Estimates for ideal, clean interfaces

a Pm-3m PrHg(110)/P-3m1 HfTe₂(0001) stack was studied in ML-predicted r2SCAN+rVV10, where its work of separation equals 1.04 J/m².

Within ML-predicted r2SCAN+rVV10, a R-3c AlF₃(10-11)/P4₁2₁2 TeO₂(101) stack is found to have a work of separation of 0.34 J/m².